Surrogate-model predictions

[surrogate r2SCAN+rVV10] Fm-3m NaF(100) on Pbcn AlTaO4(010): work of separation per unit area = 1.1 J/m²
[surrogate r2SCAN+rVV10] P4/mmm FeNi(001) on I4/mcm Hf2Si(001): work of separation per unit area = 3.6 J/m²
[surrogate r2SCAN+rVV10] film of Pm-3m NbRh₃(110) on Fm-3m KI(100) (remark: this method failed a lab check: work of separation): work of separation per unit area = 0.8 J/m²
[surrogate r2SCAN+rVV10] P21/c MoO2(100) on Pm-3m MgPd(110): work of separation per unit area = 1.5 J/m²
[surrogate r2SCAN+rVV10] film of F-43m GaN(110) on Pbam Ca₂SnO₄(010): work of separation per unit area = 2.5 J/m²
[surrogate r2SCAN+rVV10] film of Pbcn Mo₂C(101) on Pm-3m NbO(110): work of separation per unit area = 3.7 J/m²
[surrogate r2SCAN+rVV10] Pnma Nb2C(011) on P63/mmc Ti2InN(0001): work of separation per unit area = 3.7 J/m²
[surrogate r2SCAN+rVV10] film of I4/mcm Ta₂Si(112) on P6₃/mmc Hf(0001): work of separation per unit area = 4.3 J/m²
[surrogate r2SCAN+rVV10] film of R3m NiS(11-20) on Im-3m Na(110): work of separation per unit area = 1.9 J/m²
[surrogate r2SCAN+rVV10] film of P-3m1 CaMg₂Bi₂(0001) on P-3m1 CaZn₂As₂(0001): work of separation per unit area = 0.9 J/m²
[surrogate r2SCAN+rVV10] film of P6₃/mmc NbSe₂(0001) on I4₁/amd TaBO₄(110) (remark: this method failed a lab check: work of separation): work of separation per unit area = 0.2 J/m²
[surrogate r2SCAN+rVV10] film of I4/mcm Mo₅Ge₃(101) on I4/mcm Nb₅Si₃(101): work of separation per unit area = 5.2 J/m²
[surrogate r2SCAN+rVV10] film of R32 Ni₃S₂(10-11) on Pm-3m LaPd₃(110): work of separation per unit area = 2.1 J/m²
[surrogate r2SCAN+rVV10] film of P-6m2 WC(10-11) on P6/mmm NbB₂(0001): work of separation per unit area = 5.6 J/m²
[surrogate r2SCAN+rVV10] P6/mmm YGa2(0001) on Fm-3m TiN(100): work of separation per unit area = 1.6 J/m²
[surrogate r2SCAN+rVV10] I41/amd YVO4(110) on P42/mnm MgF2(100): work of separation per unit area = 0.8 J/m²